Estimates for ideal, clean interfaces

{"compound": "I4/mcm Ta5Si3(110) on R-3m RbSmO2(10-14)", "method": "surrogate r2SCAN+rVV10", "remark": "this method failed a lab check: work of separation", "ideal work of separation [J m⁻²]": 1.64}
{"compound": "Al(111) bonded to VB(111)", "method": "surrogate r2SCAN+rVV10", "remark": "this method has passed no lab check, and failed one on pairs that react", "ideal work of separation [J m⁻²]": 3.54}
{"compound": "β-W(100)/TaAs2(20-1)", "method": "surrogate r2SCAN+rVV10", "ideal work of separation [J m⁻²]": 3.6}
{"compound": "ScB2(0001)/PrMg(100)", "method": "surrogate r2SCAN+rVV10", "ideal work of separation [J m⁻²]": 4.03}
{"compound": "CdO(100)/CaGeN2(001)", "method": "surrogate r2SCAN+rVV10", "ideal work of separation [J m⁻²]": 1.71}
{"compound": "Ge(100)/BaCu2O2(101)", "method": "surrogate r2SCAN+rVV10", "ideal work of separation [J m⁻²]": 1.02}
{"compound": "Pm-3m HfRu(110) on P63/mmc Co(10-11)", "method": "surrogate r2SCAN+rVV10", "ideal work of separation [J m⁻²]": 4.56}
{"compound": "BeTe(100)/CaTe(100)", "method": "surrogate r2SCAN+rVV10", "ideal work of separation [J m⁻²]": 0.5}
{"compound": "CaPdF6(01-12)/hexagonal GaN(11-20)", "method": "surrogate r2SCAN+rVV10", "ideal work of separation [J m⁻²]": 1.38}
{"compound": "NiSb(0001)/RuO2(110)", "method": "surrogate r2SCAN+rVV10", "ideal work of separation [J m⁻²]": 2.34}
{"compound": "ZnAl2Te4(100)/Gd3BiO3(100)", "method": "surrogate r2SCAN+rVV10", "ideal work of separation [J m⁻²]": 0.46}
{"compound": "CdO(100)/K2S3(010)", "method": "surrogate r2SCAN+rVV10", "ideal work of separation [J m⁻²]": 0.58}
{"compound": "BaMg2Bi2(0001)/Sc2Te3(001)", "method": "surrogate r2SCAN+rVV10", "ideal work of separation [J m⁻²]": 0.56}
{"compound": "AlO2H(100)/MgCl2(0001)", "method": "surrogate r2SCAN+rVV10", "ideal work of separation [J m⁻²]": 0.2}
{"compound": "LaS(100)/RbO(001)", "method": "surrogate r2SCAN+rVV10", "remark": "this method failed a lab check: work of separation", "ideal work of separation [J m⁻²]": 0.21}
{"compound": "YGe3(001)/tetragonal PbTiO3(100)", "method": "surrogate r2SCAN+rVV10", "remark": "this method failed a lab check: work of separation", "ideal work of separation [J m⁻²]": 1.64}